These calculated values have been blurred a little, so none is exact.

If you need the activation energy of diffusion for migration of the Ti_W–V_W pair in bcc W (Im-3m), approximate DFT (r2SCAN) gives about 5.6 eV.
For Re migration by the vacancy mechanism in Ni (Fm-3m, fcc, on Ni's site, paired with a vacancy of Ni), we find the approximate DFT (r2SCAN) activation energy of diffusion to be 3.0 eV.
Next is migration of the Mg_Nb–V_Nb pair in bcc Nb (Im-3m), where approximate DFT (r2SCAN) puts the activation energy of diffusion at 3.29 eV.
The approximate DFT (r2SCAN) value of the activation energy of diffusion for vanadium migration by the vacancy mechanism in Ag (Fm-3m, fcc, on Ag's site, paired with a vacancy of Ag) is about 1.95 eV.
The short answer is that the approximate DFT (r2SCAN) activation energy of diffusion for Ga migration by the vacancy mechanism in Nb (Im-3m, bcc, on Nb's site, paired with a vacancy of Nb) is 3.30 eV.
Next is migration of the Ag_Ni–V_Ni pair in fcc Ni (Fm-3m), where approximate DFT (r2SCAN) puts the activation energy of diffusion at about 2.5 eV.
Q: What is the approximate DFT (r2SCAN) activation energy of diffusion for Nb migration by the vacancy mechanism in Ir (Fm-3m, fcc, on Ir's site, paired with a vacancy of Ir)? A: 4.06 eV.
With approximate DFT (r2SCAN), the activation energy of diffusion for Pd migration by the vacancy mechanism in W (Im-3m, bcc, on W's site, paired with a vacancy of W) is about 4.9 eV.
When migration of the Au_Co–V_Co pair in hcp Co (P63/mmc) is treated with approximate DFT (r2SCAN), the activation energy of diffusion is 2.8 eV.
Applied to migration of the Al_Ru–V_Ru pair in hcp Ru (P63/mmc), approximate DFT (r2SCAN) gives the activation energy of diffusion as about 5.1 eV.
The value we adopt for the approximate DFT (r2SCAN) activation energy of diffusion of Si migration by the vacancy mechanism in Al (Fm-3m, fcc, on Al's site, paired with a vacancy of Al) is about 1.4 eV.
In the approximate DFT (r2SCAN) description of migration of the Ti_Co–V_Co pair in hcp Co (P63/mmc), the activation energy of diffusion is about 3.06 eV.
This section concerns Si migration by the vacancy mechanism in Au (Fm-3m, fcc, on Au's site, paired with a vacancy of Au), whose activation energy of diffusion in approximate DFT (r2SCAN) is about 0.5 eV.
The approximate DFT (r2SCAN) prediction for the activation energy of diffusion of migration of the Mo_Ta–V_Ta pair in bcc Ta (Im-3m) is about 4.2 eV.
Density functional theory with approximate DFT (r2SCAN) puts the activation energy of diffusion for migration of the Si_Ir–V_Ir pair in fcc Ir (Fm-3m) at 3.0 eV.
